Neural-network predictions for possibly hypothetical materials (not simulated directly)

We ran ML-hybrid DFT (HSE06) on Bi3AsS3F8 (Pc) and found that its estimated electronic band gap is 2.9 eV.
When Be4Cr9Cd2Se15I3 (Imm2) is calculated with ML-hybrid DFT (HSE06), the estimated electronic band gap is 0.3 eV.
We ran ML-hybrid DFT (HSE06) on BaNiP2O7 (No. 2) and found that its estimated electronic band gap is 5.4 eV.
We ran ML-hybrid DFT (HSE06) on PbNd2O4 (No. 2) (remark: 4f levels left out) and found that its estimated electronic band gap is 3.3 eV.
When GdHf7Zr3AsO5 (No. 148) is calculated with ML-hybrid DFT (HSE06), the estimated electronic band gap is 0.0 eV.
When NdAgO2 (No. 166) is calculated with ML-hybrid DFT (HSE06) (remark: 4f levels left out), the estimated electronic band gap is 3.9 eV.
We ran ML-hybrid DFT (HSE06) on BiLaS3 (No. 62) and found that its estimated electronic band gap is 2.1 eV.
We ran ML-hybrid DFT (HSE06) on C30H30MnLa4O10 (P-1) and found that its estimated electronic band gap is 3.8 eV.